Surrogate-model predictions

ML-estimated r2SCAN+rVV10 gives α-Ta(111) grown on tetragonal Ir3Si(101) an interface separation energy of 5.5 J m⁻².
ML-estimated r2SCAN+rVV10 predicts that Fm-3m NaCl(100) on I4mm Pb2ZrTiO6(100) [perovskite (110)] has an interface separation energy of 0.6 J m⁻².